Calculated results with some random noise added

approximate HSE06 gives the 1NN complex of Si at a site normally held by Al with a single Al vacancy in B3 AlAs (remark: Si_Al–v_Al can rearrange into a lower defect) a -1/-2 ionization level above the VBM of 1.42 eV.

approximate HSE06 predicts that the Li-on-Zn substitution adjacent to F occupying one O site in InGaZnO4 (space group P2/m) (an ordered alloy) has a transition level below conduction band (+2/+1) of 2.97 eV.

approximate HSE06 predicts that the 1NN complex of Sn occupying one Zn site with the Si-on-Zn substitution in wurtzite ZnO (remark: Si_Zn–Sn_Zn(+4) may not be converged) has a (+4/+2) level measured from the valence band maximum of 1.79 eV.

approximate HSE06 predicts that Ca on Al's site next to Zn on Al's site in wurtzite AlN has a binding energy of the neutral pair of 0.37 eV.

approximate HSE06 predicts that substitutional C on the Ga sublattice next to C at a Ga site in wurtzite GaN has a binding energy (positive if they attract) (C_Ga(+1) + C_Ga(+1) → C_Ga–C_Ga(+2)) of 1.08 eV.

approximate HSE06 gives B interstitial in the +3 charge state in rhombohedral YOF (remark: In r2SCAN a form with the displaced host atom further from the guest, or the host further rearranged, lies up to 0.2 eV below the lowest compact form; In r2SCAN the search met a form with two or more host atoms on other elements' sites, 1.2 eV under the path's top) a migration energy (within the (0 0 1) plane) of 1.33 eV.

approximate HSE06 predicts that the nearest-neighbour pair of a vacancy left by a missing Mo atom and substitutional Ta on the Mo site in molybdenite (MoS2) (space group P63/mmc) has a transition level above valence band (-1/-2) of 1.09 eV.

approximate HSE06 gives Al on Zr's site next to Sr on Zr's site in monoclinic ZrO2 (space group P21/c) (remark: the host may rearrange around Al_Zr–Sr_Zr(-1)) a transition level for -1/-3 relative to the VBM of 1.94 eV.

approximate HSE06 gives P substituting for Se immediately neighbouring a vacancy on the Se sublattice in 2H-WSe2 a reaction energy gain for P_Se(0) + v_Se(0) → P_Se–v_Se(0) of 0.25 eV.

approximate r2SCAN gives N in interstitial configuration [-1] in GaAs (space group F-43m) (zinc-blende) a migration barrier (in all three dimensions) of 1.37 eV.

approximate HSE06 gives the B_Si-Sn_Si complex in α-quartz SiO2 a binding energy (positive if they attract) (B_Si(0) + Sn_Si(0) → B_Si–Sn_Si(0)) of 0.54 eV.

approximate HSE06 predicts that Ni in interstitial configuration [+2] in ZrSiO4 (space group I41/amd) (zircon-type, unpaired electrons: 2) has a long-range migration barrier (along [0 0 1]) of 0.49 eV.

approximate HSE06 predicts that the first-neighbour pair formed by the Ca-on-Ga substitution and the Ga_i defect in β-Ga2O3 (space group C2/m) has a +2/0 ionization level above the VBM of 3.99 eV.

approximate HSE06 predicts that the P_C-C_i complex in 4H-SiC (space group P63mc) has a complex binding energy for total charge +1 of 0.43 eV.

approximate HSE06 gives the O monovacancy in the first coordination shell of the O monovacancy in HfZrO4 (space group Pc) (an ordered alloy) a binding energy associated with v_O(0) + v_O(+1) → v_O–v_O(+1) of -0.01 eV.

approximate HSE06 predicts that the nearest-neighbour configuration of one C atom in place of a host Si atom and an interstitial Cr atom in silicon has a binding energy evaluated at the valence band's top of 0.05 eV.